Estimated by a model fitted to DFT

crystal	functional	remark	work of separation [J/m²]
film of Pb (001) on Ni2Si (101) (Co2Si structure)	ML-predicted r²SCAN+rVV10	this method has passed no lab check, and failed one on pairs that react	1.8
P63/mmc C(0001) on I-42d SiO2(110)	ML-predicted r²SCAN+rVV10	this method failed a lab check: work of separation	0.2
Fm-3m Cu(100) on Fd-3m ZrW2(110)	ML-predicted r²SCAN+rVV10	-	4
V2O5 (001) (P2_1/m) on LaYO3 (001) (Pnma)	ML-predicted r²SCAN+rVV10	-	1
ScNi2 (100) (Fd-3m) on SnSe (010) (Cmcm)	ML-predicted r²SCAN+rVV10	this method failed a lab check: work of separation	1.9
P-62m Pd2Si(0001) on Fd-3m LaPt2(111)	ML-predicted r²SCAN+rVV10	-	2.9
film of Pb (001) on Si-terminated La2SiO5 (010) (X1 oxyorthosilicate structure)	ML-predicted r²SCAN+rVV10	this method failed a lab check: a work of adhesion's change between two substrates	0.4
Hf2S (0001) (P6_3/mmc) on TiSi2 (111) (Fddd)	ML-predicted r²SCAN+rVV10	-	3.8
Pm-3m AuZn(100) on Pm-3m ScRh3(100)	ML-predicted r²SCAN+rVV10	-	4.3
Im-3m Nb(110) on I41/amd Sn(100)	ML-predicted r²SCAN+rVV10	-	2.8
PtSn (10-10) (P6_3/mmc) on MoTe2 (0001) (P6_3/mmc)	ML-predicted r²SCAN+rVV10	this method failed a lab check: work of separation	0.5
AlTi4N3 (0001) (P6_3/mmc) on Pd3Te2 (110) (Cmcm)	ML-predicted r²SCAN+rVV10	-	4
P-3m1 Ti2O(0001) on Pa-3 PdAs2(111)	ML-predicted r²SCAN+rVV10	-	3.7
Nb21S8 (100) (I4/m) on Tl (10-10) (P6_3/mmc)	ML-predicted r²SCAN+rVV10	-	1.7
Fm-3m NbN(100) on Pnnm CuSe2(101)	ML-predicted r²SCAN+rVV10	-	1.7
MoS2 (0001) (R3m) on CaSe (100) (Fm-3m)	ML-predicted r²SCAN+rVV10	-	0.3